These calculated values have been blurred a little, so none is exact

1. gallium nitride (GaN), V_Ga-Cd_Ga complex: approximate DFT-HSE06 (remark: Cd_Ga–v_Ga can rearrange into a lower defect) transition level above valence band (-2/-3) 2.03 eV
2. zinc oxide (ZnO), N_O: approximate DFT-HSE06 transition level above valence band (0/-1) 1.61 eV
3. HfZrO4 in Pc, Mg on Hf's site next to Y on Zr's site, an ordered alloy: approximate DFT-HSE06 (remark: the host may rearrange around Mg_Hf–Y_Zr(0)) transition level above valence band (0/-1) 0.95 eV
4. baddeleyite-type hafnium oxide, Liᵢ-Al_Hf complex: approximate DFT-HSE06 binding energy (positive if they attract) (between neutral defects) 5.58 eV